Machine-learning estimates, not calculations

4H-SiC [P63mc], Si on C's site next to interstitial Li; estimated HSE (remark: shallow levels aren't counted); transition level above valence band (+1/-1) 3.02 eV